Within ML-r2SCAN, BiTiO2N [I212121] is found to have an ε∞ of 8.3.
Within ML-r2SCAN+U, TaVS5 [Cc] is found to have an ε∞ of 10.0.